According to ML-r²SCAN, the monoclinic Sr4Ce4MgTe2(001) surface (space group P2/m) has a ΔE_OH* (r2SCAN) of -2.42 eV.